Estimated by a model fitted to DFT

When interstitial vanadium diffusion in monoclinic ZrO2 in P21/c (monoclinic, q=+4) is calculated with ML-estimated r²SCAN, the migration barrier is 2.18 eV.
When migration of the Sr_{Au}–V_{Au} pair in cubic Au in Fm-3m (fcc) is calculated with surrogate r²SCAN, the migration barrier is 1.64 eV.